Surrogate-model predictions for possibly hypothetical materials

Cr2Ga3Nb (I4/mmm) by ML-DFT (r2SCAN) → plasma frequency 2.52 eV